Surrogate-model predictions for possibly hypothetical materials:

tantalum germanide Ta₅Ge (F4̄3m, cubic) by ML-GGA-PBEsol -> estimated bandgap 0.00 eV
ordered Mg₀.₈Cd₀.₂Te (R3m, rhombohedral) by ML-r²SCAN -> electronic part of the relative permittivity at the r²SCAN level 5.45
iron silicide Fe₃Si₅ (R3̄m, rhombohedral) by ML-r²SCAN -> bulk modulus K 196 GPa
sodium bismuth indium sulfide Na₃Bi₂InS₆ (C2/m, monoclinic), (2 0 1) face by ML-r²SCAN -> ionization potential (IP) 5.07 eV
Pt₂Ge deposited on diamond(001) by ML-r2SCAN with HSE06 band edges (remark: this method failed a lab check) -> n-type SBH 4.59 eV
GaLi₂BS₄ (Pc, monoclinic) by an ML model of a calculation of effective masses (r2SCAN on HSE06's structure, without spin-orbit coupling) -> direction-averaged hole mass 1.10 m_0
CaY2HfSe6 (P-1) by ML-r2SCAN+rVV10 -> bulk modulus K 44.0 GPa
amorphous silicon zirconium oxynitride (Zr/(Si+Zr) = 0.07, N/(N+O) = 0.67) by ML-r2SCAN with HSE06's shift (remark: a learned potential made the glass; this method failed a lab check) -> estimated E_g (Tauc) 3.79 eV
Pt (platinum) (Fm3̄m, cubic), single strontium impurity atom by ML-r²SCAN -> solution energy referenced to the solute's elemental chemical potential -0.43 eV
titanium tin nitride Ti₅Sn₈N₅ (C2/m, monoclinic) by ML-r²SCAN -> estimated bandgap 0.00 eV
AlB3C3 (P21/c), (001) surface by ML-r²SCAN -> ionization potential (IP) 4.41 eV
W₃Na intermetallic (Pm3̄n, cubic), (2 1 1) face by ML-r²SCAN -> work function Φ 3.44 eV
MoSb₂O₆ (P2₁/c, monoclinic) by ML-r²SCAN -> total (electronic + ionic) dielectric constant 26.3
Pb₀.₅Ba₀.₅HfO₃/CaSnO₃ heterojunction on a (001) LaGaO₃ substrate by an ML model of a dielectric-dependent hybrid + spin-orbit coupling (remark: this method failed a lab check) -> CBO (CaSnO₃ − Ba₀.₅Pb₀.₅HfO₃) -0.04 eV
Sn (tin) (Fd3̄m, cubic), single silicon impurity atom by ML-r²SCAN -> solution energy referenced to the solute's elemental chemical potential 0.75 eV
In0.8125Ga0.1875As0.5625P0.4375/In0.5Al0.375Ga0.125As0.875P0.125 on GaAs(001) by ML-HSE06 + spin-orbit coupling (remark: this method failed a lab check) -> VBO (In₀.₈₁₂₅Ga₀.₁₈₇₅As₀.₅₆₂₅P₀.₄₃₇₅ − In₀.₅Al₀.₃₇₅Ga₀.₁₂₅As₀.₈₇₅P₀.₁₂₅) 0.12 eV